Surrogate-model predictions

β-Ga2O3, Ga vacancy in the first coordination shell of As at a site normally held by O by estimated HSE06 (remark: shallow levels aren't counted) → energy of the -2/-3 transition below the conduction band bottom 0.27 eV
TaC in Fm-3m, substitutional Sb on the C sublattice diffusing with a C vacancy, rock-salt by ML-predicted r2SCAN → migration barrier 4.28 eV
orthorhombic Si2N2O, As_O-C_i pair by estimated HSE06 → energy released by the reaction As_O(0) + C_i(0) → As_O–C_i(0) 1.86 eV
BN, +2 state of Se_N + V_N complex, zinc-blende by estimated r2SCAN → rate-limiting migration barrier 7.51 eV
AlN in P63mc, +1 state of vacancy-assisted Cl on N sites (with V_N), wurtzite by ML-estimated r2SCAN → energy barrier for diffusion (excluding formation) 4.91 eV
α-quartz SiO2, P on O's site next to interstitial F by ML-HSE06 (remark: shallow levels aren't counted) → energy of the -1/-2 transition above the valence band top 5.35 eV
C in Fd-3m, O interstitial beside N on the C site by ML-estimated HSE06 → neutral-state association energy 2.02 eV
HfZrO4 in Pc, Cu migration by the interstitial mechanism, ordered ferroelectric, charge +2 by estimated r2SCAN → migration energy 1.68 eV
HfO2 in Pca21, V_Hf-Be_i complex by ML-predicted HSE06 → binding energy (positive if they attract) (Fermi level at the conduction band's bottom) 0.25 eV
zinc-blende BAs, vacancy-mediated Nb_B (V_B partner) carrying total charge +1 by ML-HSE06 → migration enthalpy 4.12 eV
crystalline InGaZnO4, with Ga and Zn ordered in rows, nearest-neighbour pair of substitutional Mn on the In site and the Hf-on-Ga substitution by estimated HSE06 (remark: shallow levels aren't counted) → CBM-referenced depth of ε(+2/+1) 2.4 eV
diamond cubic Si, Ag_Si substitutional defect next to the Li interstitial by estimated HSE06 → binding energy at E_F = the valence band's top 0.26 eV
rutile TiO2 in P42/mnm, Be on Ti's site next to Be on Ti's site by estimated HSE06 → binding energy of the pair in charge state 0 1.03 eV
ZrSiO4 in I41/amd, mobile interstitial Pd in the +2 charge state, zircon-type by ML-estimated r2SCAN → diffusion barrier 0.74 eV
cubic Sc2O3 in Ia-3, one Ge atom in place of a host Sc atom paired with one Ge atom in place of a host Sc atom at nearest-neighbour distance by ML-predicted HSE06 → binding energy (positive if they attract) (Ge_Sc(-3) + Ge_Sc(-1) → Ge_Sc–Ge_Sc(-4)) -0.13 eV
zinc-blende GaAs, single Co interstitial adjacent to Si on the As sublattice by ML-predicted HSE06 → pair binding energy at total charge 0 0.48 eV